Surrogate-model predictions

surrogate r²SCAN+rVV10 run on monoclinic Cu6Sn5(100) on top of rhombohedral PdCoO2(0001) finished: ideal work of separation = 3.67 J m-2